# Surrogate-model predictions for possibly hypothetical materials (not calculations)

Formula	Space group	Method	Result
(100) C5Ca4Nb2Ru surface	C2/m, no. 12	ML-r2SCAN	work function 2.80 eV
CGe2Mo2Np	R3m, no. 160	ML-r2SCAN	formation energy -0.29 eV per atom